Machine-learning estimates for known or invented materials.

Sr2BeSi2 in P-4m2, tetragonal
functional: ML-DFT-r2SCAN
ρλ along the worst axis: 168 ×10⁻¹⁶ Ω m²